Approximate values from a learned model for possibly hypothetical materials (not first-principles results):

According to ML-r²SCAN+rVV10 with HSE06 band edges, Pnma ZrPtGe(001) on F-43m InP(110) (remark: this method failed a lab check) has a Φ_Bn of 0.27 eV. At the ML-r²SCAN+rVV10 with HSE06 band edges level, P213 PdGa(100) on an I4mm Pb2ZrTiO6(110) [perovskite (100)] substrate (remark: this method failed a lab check) shows a Φ_Bn of 1.06 eV. At the ML-r²SCAN+rVV10 with HSE06 band edges level, C2/m Ni3Sn4(001) on a P63/mmc Al5C3N(0001) substrate (remark: this method failed a lab check) shows a Φ_Bn of 0.79 eV. According to ML-r²SCAN+rVV10 with HSE06 band edges, Pm-3m Ni3Ge(111) on a R-3m Bi2Te3(0001) substrate (remark: this method failed a lab check) has a Φ_Bn of -0.74 eV. According to ML-r²SCAN+rVV10 with HSE06 band edges, P-3m1 PdTe2(0001) on a Fm-3m Li2Se(111) substrate (remark: this method failed a lab check) has a Φ_Bn of 3.06 eV. According to ML-r²SCAN+rVV10 with HSE06 band edges, Pm-3m NbRh3(110) on an I41/a BaMoO4(001) substrate (remark: this method failed a lab check) has a Φ_Bn of 1.01 eV. At the ML-r²SCAN+rVV10 with HSE06 band edges level, Fd-3m ZrMo2(110) on R-3m Ba3As2O8(01-12) (remark: this method failed a lab check) shows a Φ_Bn of 1.48 eV. According to ML-r²SCAN+rVV10 with HSE06 band edges, P-6m2 MoP(0001) on a Pna21 BeSiN2(010) substrate (remark: this method failed a lab check) has a Φ_Bn of 3.38 eV. According to ML-r²SCAN+rVV10 with HSE06 band edges, Cmcm ZrSi2(001) on a F-43m InSb(110) substrate (remark: this method failed a lab check) has a Φ_Bn of -0.26 eV. According to ML-r²SCAN+rVV10 with HSE06 band edges, Fm-3m TaN(100) on a Fm-3m Na2Te(111) substrate (remark: this method failed a lab check) has a Φ_Bn of 0.35 eV. At the ML-r²SCAN+rVV10 with HSE06 band edges level, Fm-3m Au(111) on a F-43m BAs(100) substrate (remark: this method failed a lab check) shows a Φ_Bn of 1.48 eV. According to ML-r²SCAN+rVV10 with HSE06 band edges, P213 CoSi(110) on Pm-3m ScF3(110) (remark: this method failed a lab check) has a Φ_Bn of 2.47 eV. According to ML-r²SCAN+rVV10 with HSE06 band edges, Fm-3m LaBi(100) on a Pa-3 SrN2O6(110) substrate (remark: this method failed a lab check) has a Φ_Bn of 0.57 eV. At the ML-r²SCAN+rVV10 with HSE06 band edges level, I4/mcm Mo5Si3(101) on P3121 GaPO4(10-10) (remark: this method failed a lab check) shows a Φ_Bn of 0.68 eV. According to ML-r²SCAN+rVV10 with HSE06 band edges, P42/mnm RuO2(100) on a Cmcm DyCl3(001) substrate (remark: this method failed a lab check; 4f levels left out) has a Φ_Bn of 2.55 eV. According to ML-r²SCAN+rVV10 with HSE06 band edges, R-3m Ti8C5(0001) on a P42/mnm MgF2(110) substrate (remark: this method failed a lab check) has a Φ_Bn of 2.19 eV. At the ML-r²SCAN+rVV10 with HSE06 band edges level, I41md NbAs(101) on R-3m KHoS2(10-14) (remark: this method failed a lab check; 4f levels left out) shows a Φ_Bn of 0.84 eV. At the ML-r²SCAN+rVV10 with HSE06 band edges level, P63/mmc Ta2AlC(0001) on Pnma BaBr2(001) (remark: this method failed a lab check) shows a Φ_Bn of 1.16 eV. At the ML-r²SCAN+rVV10 with HSE06 band edges level, Im-3m Nb(111) on P21/m HfS3(001) (remark: this method failed a lab check) shows a Φ_Bn of 0.03 eV. According to ML-r²SCAN+rVV10 with HSE06 band edges, P-3m1 ZrTe2(0001) on Cmc21 ZrGeTe4(010) (remark: this method failed a lab check) has a Φ_Bn of 0.68 eV. According to ML-r²SCAN+rVV10 with HSE06 band edges, P4/mmm FePt(001) on a P213 RuSi(100) substrate (remark: this method failed a lab check) has a Φ_Bn of 0.39 eV. At the ML-r²SCAN+rVV10 with HSE06 band edges level, Fm-3m YP(100) on a Fm-3m ScN(100) substrate (remark: this method failed a lab check) shows a Φ_Bn of 0.24 eV. At the ML-r²SCAN+rVV10 with HSE06 band edges level, I4/mmm TiGa3(001) on a Fm-3m SrS(100) substrate (remark: this method failed a lab check) shows a Φ_Bn of 0.78 eV. According to ML-r²SCAN+rVV10 with HSE06 band edges, Fm-3m PaN(110) on R3m InGaZnO4(11-20) (remark: this method failed a lab check) has a Φ_Bn of -0.20 eV.